Rough figures, taken from calculations and perturbed at random

[approximate HSE06 hybrid DFT] monoclinic hafnium(IV) oxide, N_{O}-H_{i} complex: binding energy (positive if they attract) (N_O(+1) + H_i(+1) → N_O–H_i(+2)) = 1.2 eV